Estimated by a model fitted to DFT

ML-predicted HSE06 predicts that the Ta_Hf-W_Hf complex in monoclinic HfO2 has a binding energy for Ta_Hf(+1) + W_Hf(+1) → Ta_Hf–W_Hf(+2) of -0.12 eV.
ML-estimated HSE06 gives Na at a site normally held by Ga and a vacant O site on neighbouring sites in β-Ga2O3 (remark: shallow levels aren't counted) a transition level above valence band (+1/0) of 0.76 eV.
surrogate r2SCAN gives Se_O + V_O complex, q = +2 in wurtzite ZnO an activation energy for migration of 1.7 eV.
ML-predicted HSE06 gives the As interstitial with charge -1 in GeO2 in P42/mnm (rutile) an activation energy for migration of 0.96 eV.
estimated HSE06 gives interstitial C next to interstitial Li in sphalerite ZnTe (remark: shallow levels aren't counted) a +1/0 charge-state transition energy above the VBM of 1.04 eV.
ML-estimated HSE06 gives Cl on the N sublattice immediately neighbouring an interstitial N atom in wurtzite AlN (remark: shallow levels aren't counted) a transition level above valence band (-1/-2) of 5.52 eV.
ML-HSE06 predicts that an interstitial Cr atom next to the Mn interstitial in cubic diamond (C) has a complex binding energy, Cr_i(+1) + Mn_i(+2) → Cr_i–Mn_i(+3) of -0.04 eV.
estimated r2SCAN predicts that migration of interstitial Ru in Al2O3 in C2/m (θ-phase, charge 0) has a migration barrier of 0.63 eV.
ML-HSE06 predicts that an interstitial N atom directly beside Mg substituting for Zr in monoclinic ZrO2 has a binding energy of the complex formed via Mg_Zr(0) + N_i(+3) → Mg_Zr–N_i(+3) of 1.88 eV.
ML-predicted r2SCAN predicts that Si_i(-2) in zinc-blende AlAs has a kinetic barrier to long-range diffusion of 0.96 eV.
ML-estimated HSE06 gives a Li interstitial beside a C interstitial in α-quartz SiO2 a binding energy (positive if they attract) (C_i(+1) + Li_i(+1) → C_i–Li_i(+2)) of -0.87 eV.
ML-estimated HSE06 gives Zn at a site normally held by Ga immediately neighbouring the Fe interstitial in wurtzite GaN (remark: shallow levels aren't counted) a +2/+1 ionization level above the VBM of 0.43 eV.
estimated HSE06 gives diffusing I interstitials in the +1 charge state in fluorite CaF2 a kinetic barrier to long-range diffusion of 1.4 eV.
estimated r2SCAN predicts that Ru_i in charge state +2 in Si (diamond-cubic) has a diffusion barrier of 1.33 eV.
ML-HSE06 predicts that B occupying one Ge site and Au substituting for Ge on neighbouring sites in zinc-blende SiGe (an ordered alloy) (remark: shallow levels aren't counted) has a thermodynamic charge transition level (-1/-2) from the valence band of 0.65 eV.
surrogate HSE06 predicts that Re on the Ga sublattice directly beside the Ga-on-As substitution in zinc-blende GaAs in F-43m (remark: shallow levels aren't counted) has a +1/0 level, VBM-referenced of 0.12 eV.
ML-estimated r2SCAN gives tantalum migration by the interstitial mechanism in ZnSe in F-43m (zinc-blende, charge +5) a rate-limiting migration barrier of 1.93 eV.
ML-HSE06 gives S substituting N and migrating via a N vacancy in charge state 0 in orthorhombic Si2N2O a migration barrier of 4.99 eV.
estimated HSE06 gives the first-neighbour pair formed by Ta occupying one Sn site and a single Li atom replacing Sn in rutile SnO2 in P42/mnm (remark: shallow levels aren't counted) a -1/-2 level, VBM-referenced of 1.37 eV.
surrogate r2SCAN gives Nb migration by the vacancy mechanism in YOF in R-3m (rhombohedral, on Y's site, paired with a vacancy of Y, charge -1) a long-range migration barrier of 3.43 eV.
ML-estimated HSE06 gives F on C's site next to interstitial C in 4H-SiC in P63mc (remark: shallow levels aren't counted) a location of ε(+2/+1) above the valence band edge of 0.13 eV.
ML-predicted HSE06 gives the Hf_Ti-O_i complex in tetragonal SrTiO3 in I4/mcm a defect-pair binding energy for Hf_Ti(0) + O_i(+2) → Hf_Ti–O_i(+2) of -0.01 eV.
surrogate HSE06 predicts that a single S atom replacing O immediately neighbouring one Na atom in place of a host Sn atom in alpha-SnO has a binding energy (positive if they attract) (Na_Sn(-1) + S_O(0) + 2 h⁺ → Na_Sn–S_O(+1)) of 0.64 eV.
estimated HSE06 predicts that a complex of W at an Y site and an extra, interstitial N atom in cubic Y2O3 in Ia-3 has a binding energy (positive if they attract) (W_Y(+2) + N_i(-1) → W_Y–N_i(+1)) of 1.92 eV.